# Values estimated by a neural network for real and hypothetical materials

We ran ML-r2SCAN+rVV10 on WB₂O₆ (C2/m) and found that its crystallographic density D_x is 5.02 g/cc. We ran ML-r2SCAN+rVV10 on RhSbS4 (P-1) and found that its Pugh's ratio B/G is 1.60. When In₀.₃₁₂₅Ga₀.₆₈₇₅As₀.₂₅Sb₀.₇₅/In₀.₅Al₀.₅As₀.₅Sb₀.₅ on GaSb(001) is calculated with ML-HSE06 with spin–orbit coupling, the estimated bandgap of In₀.₅Al₀.₅As₀.₅Sb₀.₅ is 1.02 eV. When Fe₂OF₄ (P2₁/c) (at 300 K) is calculated with ML-r2SCAN+U, the median lifetime of the phonons responsible for heat conduction is 5.5 ps.